{"formula": "scandium tantalate (ScTaO4)", "sg": "No. 30", "case": "titanium replacing tantalum (TiTa)", "xc": "ML-HSE06 hybrid DFT", "remark": "further charges may be stable", "transition level ε(0/1−) measured from the VBM [eV]": 1.02}
{"formula": "molybdenum diselenide (MoSe2)", "sg": "No. 160", "case": "nitrogen replacing selenium (NSe)", "xc": "ML-r2SCAN+rVV10 with HSE06 band edges", "remark": "further charges may be stable", "transition level ε(0/1−) measured from the VBM [eV]": 0.19}
{"formula": "Te", "sg": "P3121", "case": "Sb on Te's site", "xc": "ML-HSE06 hybrid DFT", "remark": "further charges may be stable", "transition level ε(0/1−) measured from the VBM [eV]": 0.00}
{"formula": "Tl2ZnSiS4", "sg": "Pc", "case": "N on S's site", "xc": "ML-DD-RSH-CAM", "remark": "further charges may be stable", "transition level ε(0/1−) measured from the VBM [eV]": 0.73}
{"formula": "MgSrP3O2N5", "sg": "No. 14", "case": "gold replacing magnesium (AuMg)", "xc": "ML-r2SCAN with HSE06 band edges", "remark": "further charges may be stable", "transition level ε(0/1−) measured from the VBM [eV]": 2.03}
{"formula": "iridium triarsenide (IrAs3)", "sg": "No. 204", "case": "carbon replacing arsenic (CAs)", "xc": "ML-DD-RSH-CAM", "remark": "further charges may be stable", "transition level ε(0/1−) measured from the VBM [eV]": 0.00}
{"formula": "AuKSe", "sg": "No. 63", "case": "nitrogen replacing selenium (NSe)", "xc": "ML-HSE06 hybrid DFT", "remark": "further charges may be stable", "transition level ε(0/1−) measured from the VBM [eV]": 1.73}
{"formula": "A-type dysprosium oxide", "case": "zinc replacing dysprosium (ZnDy)", "xc": "ML-r2SCAN with HSE06 band edges", "remark": "further charges may be stable; 4f levels left out", "transition level ε(0/1−) measured from the VBM [eV]": 1.03}
{"formula": "antimony triiodide (SbI3)", "sg": "No. 148", "case": "nitrogen replacing antimony (NSb)", "xc": "ML-DD-RSH-CAM", "remark": "further charges may be stable", "transition level ε(0/1−) measured from the VBM [eV]": 1.35}
{"formula": "Al6MgSiAs8", "sg": "No. 113", "case": "lithium replacing magnesium (LiMg)", "xc": "ML-r2SCAN+rVV10 with HSE06 band edges", "remark": "further charges may be stable", "transition level ε(0/1−) measured from the VBM [eV]": 0.24}
{"formula": "scandium(III) selenide (Sc2Se3)", "sg": "No. 12", "case": "carbon replacing selenium (CSe)", "xc": "ML-DD-RSH-CAM", "remark": "further charges may be stable", "transition level ε(0/1−) measured from the VBM [eV]": 0.50}
{"formula": "SnMgAs2", "sg": "No. 122", "case": "nitrogen replacing arsenic (NAs)", "xc": "ML-HSE06 hybrid DFT", "remark": "further charges may be stable", "transition level ε(0/1−) measured from the VBM [eV]": 1.56}
{"formula": "K6Na3GaSb4", "sg": "P63/mmc", "case": "C on Sb's site", "xc": "ML-DD-RSH-CAM", "remark": "further charges may be stable", "transition level ε(0/1−) measured from the VBM [eV]": 1.61}
{"formula": "CuYBaSe3", "sg": "No. 63", "case": "nitrogen replacing selenium (NSe)", "xc": "ML-r2SCAN+rVV10 with HSE06 band edges", "remark": "further charges may be stable", "transition level ε(0/1−) measured from the VBM [eV]": 0.17}
{"formula": "Mo2MgO4", "sg": "No. 227", "case": "holmium replacing molybdenum (HoMo)", "xc": "ML-HSE06 hybrid DFT", "remark": "further charges may be stable; 4f levels left out", "transition level ε(0/1−) measured from the VBM [eV]": 1.58}
{"formula": "MgZnSe2", "sg": "Cm", "case": "Cl on Se's site", "xc": "ML-r2SCAN+rVV10 with HSE06 band edges", "remark": "further charges may be stable", "transition level ε(0/1−) measured from the VBM [eV]": 2.94}